Surrogate-model predictions for materials that may not exist.

Task: estimate the ML-r²SCAN+rVV10 result for Li6Ge2Se7 (C2/c).
Answer: effective mass of holes 1.4 m0